Machine-learning estimates, not calculations

Compound & Symmetry & Case & Theory & Remark & Result \\
\hline
bixbyite In2O3 & Ia-3 & tantalum at an indium site next to zinc in place of one indium atom & estimated HSE06 & - & complex binding energy with E_F at the host's own trapped hole's level -0.1 eV \\
wurtzite AlN & - & nearest-neighbor pair of a Ta_Al substitution and substitutional Li on the Al sublattice & ML-HSE06 & - & binding energy when E_F lies at mid-gap 2.36 eV \\
hexagonal GaN & - & Na-on-Ga substitution in the first coordination shell of As occupying one N site & ML-predicted HSE06 & shallow levels aren't counted & 0/-1 ionization level above the VBM 1.2 eV \\
hexagonal La2O3 & P-3m1 & F in place of one O atom next to S substituting for O & ML-predicted HSE06 & shallow levels aren't counted & location of ε(+3/+1) above the valence band edge 1.9 eV \\
anatase TiO2 & - & Na on the Ti sublattice paired with Nb substituting for Ti at nearest-neighbour distance & ML-HSE06 & shallow levels aren't counted & +2/+1 level below the conduction band minimum 2.69 eV \\
molybdenite (MoS2) & P63/mmc & Te on S's site next to interstitial H & surrogate HSE06 & - & pair binding energy (Te_S(0) + H_i(-1) → Te_S–H_i(-1)) 0.08 eV \\
alpha-Al2O3 & - & substitutional Fe on the Al site and Ca occupying one Al site on neighbouring sites & ML-predicted HSE06 & - & binding energy in the neutral charge state 1.01 eV \\
rhombohedral LaAlO3 & R-3c & Li at an interstitial site paired with the Cu_i defect at nearest-neighbour distance & ML-predicted HSE06 & - & pair binding energy (Cu_i(+2) + Li_i(+1) → Cu_i–Li_i(+3)) -0.13 eV \\
BAs & - & vacancy-assisted Nb on B sites (with V_B) carrying total charge 0, zinc-blende & ML-predicted r2SCAN & - & long-range migration barrier 3.82 eV \\
SiGe, ordered as zinc blende (the real alloy is random) & - & P at a site normally held by Si and In occupying one Ge site side by side & ML-predicted HSE06 & - & binding energy for In_Ge(-1) + P_Si(+1) → In_Ge–P_Si(0) 0.72 eV \\
m-HfO2 & - & F replacing an O atom next to P replacing a Hf atom & ML-HSE06 & shallow levels aren't counted & thermodynamic charge transition level (+2/0) from the valence band 3.87 eV \\
4H-SiC & - & F at a site normally held by C adjacent to interstitial C & ML-estimated HSE06 & - & binding energy (positive if they attract) (Fermi level at the valence band's top) -0.33 eV \\
zinc-blende GaP & F-43m & Ca_Ga-Mg_Ga complex & ML-HSE06 & - & reaction energy gain for Ca_Ga(-1) + Mg_Ga(-1) + h⁺ → Ca_Ga–Mg_Ga(-1) 0.01 eV \\
zinc-blende BN & - & 1NN complex of Ti substituting for B with an interstitial Cr atom & ML-predicted HSE06 & shallow levels aren't counted & (+1/0) level measured from the valence band maximum 3.94 eV \\
bulk 2H-WS2 & - & zirconium in place of one tungsten atom next to an extra, interstitial hydrogen atom & ML-estimated HSE06 & shallow levels aren't counted & ε(0/-1) referenced to the valence band edge 0.02 eV \\
cubic diamond (C) & - & nearest-neighbor pair of a Li interstitial and a N_C substitution & estimated HSE06 & - & binding energy of the pair in charge state 0 3.65 eV \\